Estimates, from a fitted model

ML-estimated bandgap [electron-volts]
LiIn2CuSe2.8S1.2, 1.59
Ba1.724H2.447Br0.6Cl0.4, 3.20
Li1.2Na0.8O, 5.50
Tb6Cd(SiS7)2, 2.69
NiSe0.25S0.75, 0.12
In0.6Sn0.4Te, 0.47
Cu2GeS1.8O0.2Se, 1.46
CaNb2Tb2O9, 4.18
Ca3Bi2Se0.05Te5.95, 0.61
Ag0.7Cu0.3BiP2Se6 (P-31c, No. 163), 1.30
Ca2RhVO6, 1.34
Cs3GaTe3, 2.39
Sr3In(BO3)3, 4.88
K0.6895Na0.2955FeAs, 0.51
LiCeO4, 2.59
GeB5Se5, 2.47